Approximate values from a learned model for materials that may not exist

ML-r2SCAN meta-GGA gives Sr2VO3(PO4) (space group Cm) a distance to the next conduction band of 0.05 eV.
ML-r2SCAN meta-GGA gives intermetallic CaLa₃Sn₈ (space group R3m) a highest plasma frequency of 3.17 eV.
ML-r2SCAN+rVV10 with HSE06 band edges gives H at an interstitial site (Hᵢ) in BPt (space group R3̄m) (in the growth limit that most favours this defect) (remark: further charges may be stable) a formation energy with Fermi level at valence band top (charge +1) of 1.19 eV.
ML-r2SCAN meta-GGA gives Ga₂Al₂Sb₂O₉ (space group Pbam) (300 K) a four phonon percent of heat carrying phonons scattering of 11.3.
ML-r2SCAN meta-GGA predicts that zinc hafnium nitride (ZnHfN₂) (space group I4₁/amd) has a minimum lattice thermal conductivity of 1.38 W/(m K).
ML-r2SCAN meta-GGA predicts that intermetallic Y₈MnIn₃ (space group P6₃mc) has a highest plasma frequency of 1.30 eV.
ML-r2SCAN meta-GGA predicts that La8Zn5Ni2Ge4Ir2 (space group P4/nmm) has an interband ε2 (2 eV) of 20.7.
ML-r2SCAN meta-GGA predicts that intermetallic CrNi₅Pt₂ (space group Pbam) has a cohesive energy with spin-orbit coupling of 4.67 eV/atom.
ML-r2SCAN meta-GGA predicts that a (1̄11)-oriented surface of Ba₂CdB₆O₁₂ (space group P1̄) has an estimated gap at face of 4.13 eV.
ML-r2SCAN meta-GGA predicts that Na3VOSe3 (space group Cmc21) has a hole mass (along c) of 2.86 m_e.
ML-r2SCAN+U gives copper lead fluoride (CuPbF₆) (space group Fm3̄m) a log moment slope with log volume of 0.01.
ML-r2SCAN+rVV10 with HSE06 band edges predicts that the hexagonal CdSe(101̄0)/ferroelectric orthorhombic HfO₂(100) interface has a conduction offset (film less substrate) of -2.03 eV.